ML-HSE06 predicts that Sr2Ca3O5 [Pmmn] has an electronic part of the relative permittivity (εel) of 3.37.